formula  space group  case  functional  remark  result
a-Si0.47La0.41Al0.12O1.036N0.466  -  -  ML-r²SCAN  a learned potential made the glass  formation energy -2.69 eV/atom
cubic SrO(100)/hexagonal SrAgP(10-12) interface  -  -  ML-r2SCAN+rVV10  this method failed a lab check  work of separation 0.74 J/m²
LaY3O6  Ia-3, cubic  -  ML-r²SCAN  -  mean electron mass 0.62 electron masses
β-Al0.5In0.25Ga1.25O3–β-(Al0.375Ga0.625)2O3 heterointerface on a (−201) β-Al0.25Ga1.75O3 substrate  -  -  an ML model of a dielectric-dependent hybrid + spin-orbit coupling  this method failed a lab check  hole barrier from the first layer into the second 0.28 eV
rhombohedral RbLaSe2(0001)/W(100) (Pm-3n) interface  -  -  ML-r2SCAN+rVV10  this method failed a lab check  work of separation 0.50 J/m²
solid solution of cobalt in rhodium at a temperature of 700 K  -  -  ML-r²SCAN  -  free energy of segregation to grain boundaries -0.18 eV
CdInPS  R3m, rhombohedral  Y substituting for Cd, in the growth regime where the defect forms most readily  ML-r2SCAN+rVV10 with HSE06 band edges  further charges may be stable  formation energy with Fermi level in mid gap 1.01 eV
amorphous C55B45 at 2.777 g/cm³  -  -  ML-r2SCAN+rVV10  a learned potential made the glass  formation energy 0.44 eV/atom